| Compound | Symmetry | System | Theory | Remark | Result |
|---|---|---|---|---|---|
| CrO2H2(001) | P2_1/c | from the bulk band edges | ML-r²SCAN+rVV10 | - | ionisation energy 3.98 eV |
| stack of two YCI monolayers | - | - | ML-r²SCAN+rVV10 | this method failed a lab check | interlayer separation energy 0.238 J/m2 |
| PaSr2Rb3Se6 | C2/m | - | ML-DFT-HSE06 | - | predicted E_gap 2.94 eV |
| MnRuGe | P-62m | - | ML-DFT-PBEsol | - | intrinsic resistivity at 300 K 75 μΩ·cm |
| MgPdCd2 | Pmm2 | neutral Pd vacancy, Pd-rich | ML-DFT-r2SCAN | - | formation energy E_f 1.34 eV |
| amorphous Si64Ta28Sc8 oxide | - | - | ML-DFT-HSE06 | a learned potential made the glass | predicted Eg including tail states 5.17 eV |
| Nb7TaLi8O24 | R3 | hydrogen at an interstitial site (H_i) | ML-DFT-HSE06 | further charges may be stable | (0/−1) thermodynamic transition level above the valence band edge 4.64 eV |
| FeLaS3 | Pnma | calculated at 300 K | ML-r²SCAN+U | - | lattice thermal conductivity κ_pure of isotopically pure material 2.61 W/(m·K) |
| C10H14Cu2I2N4Se2 | P2_1/c | iodine vacancy defect (Vac_I) | ML-r²SCAN+rVV10 with HSE06 band edges | further charges may be stable | (+1/0) thermodynamic transition level above the valence band edge 1.96 eV |
| AlAsP (P content 31.25%)/In0.125Ga0.875As0.75Sb0.25 on GaAs(001) | - | - | ML-HSE06 + spin-orbit coupling | this method failed a lab check | VBM of the first layer relative to the second layer -1.14 eV |
| ScMg2O2N(010) | Cmc2_1 | from the bulk band edges | ML-DFT-r2SCAN | - | ionisation energy 4.61 eV |
| PtTe2 monolayer supported on NbN(100) | - | - | ML-r²SCAN+rVV10 | - | work of adhesion W_adh for rigid separation 1.33 J/m2 |